Estimates from a network trained on simulations for possibly hypothetical materials (not simulated directly).

MgAgAs-type ErPtSb by ML-r2SCAN => hole mass 0.210 m_e
AlCaCoO4 in Pnma by ML-r2SCAN => hole mass 5.6 m_e
Ag2AlBP6S25 in C2 by ML-r2SCAN => hole mass 3.7 m_e
AsSb2Se9Sr3 in R3 by ML-r²SCAN+rVV10 => hole mass 1.78 m_e
Ir2Sb2ScV in Pmn21 by ML-r2SCAN => hole mass 0.92 m_e
Ca4V2Cd2B2Te2O11 in R3m by ML-r2SCAN => hole mass 2.83 m_e
AgScCr2O8 in I-4m2 by ML-r2SCAN => hole mass 3.02 m_e
AlFeO6Rh2 in R3 by ML-r²SCAN+U => hole mass 5.0 m_e
H29C25N3O8 in P21 by ML-r²SCAN+rVV10 => hole mass 15.8 m_e
ordered Hg0.375Zn0.625Se in Pm by ML-r2SCAN => hole mass 0.64 m_e
O6SnTl2Zn in Ibca by ML-r²SCAN+U => hole mass 3.03 m_e
Dy2O8Si3Te in P63/mmc by ML-r2SCAN => hole mass 1.52 m_e
MnZnGe7H14Cl46 in C2/c by ML-r²SCAN+U+rVV10 => hole mass 18.6 m_e
NaO8W2Y in I-4 by ML-r2SCAN => hole mass 3.5 m_e
H28C30BrClO7 in C2/m by ML-r²SCAN+rVV10 => hole mass 10.9 m_e
Cl32Fe4Fr2Ni3Np3 in P-31m by ML-r²SCAN+U => hole mass 20.9 m_e
Ca5O24Pb3Zr8 in Pmc21 by ML-HSE06 with spin-orbit coupling where it matters, averaged at 300 K, over all directions => mean hole mass in HSE06 1.91 mₑ
ordered Cs0.5Na0.5BH4 in R-3m by ML-r2SCAN => hole mass 3.9 m_e
GdLuS3 in Cmcm by ML-r2SCAN => hole mass 0.69 m_e
HfLi2Sb2 in R3 by ML-r2SCAN => hole mass 0.258 m_e
CaBiS2Cl in C2/m by ML-r²SCAN+rVV10 => hole mass 1.66 m_e
KYZr2Te6 in P-31m by ML-r2SCAN => hole mass 0.41 m_e
Na2O5Si2 in P21 by ML-r2SCAN => hole mass 12.1 m_e
HfO4SSc2 in R-3m by ML-r²SCAN+rVV10 => hole mass 1.00 m_e